Estimates, from a fitted model

Table. ML-estimated direct gap [eV].
Sr2Mg2Bi2S: 1.1
NbBrS: 1.2
Pr2Br3N: 3.8
Ag4Ge3S14: 2.7
ZnYCuSe3: 2.0
FeSbH9C3Cl3: 3.3
Al5Ni2PO12: 4.6
LaMoN3: 1.9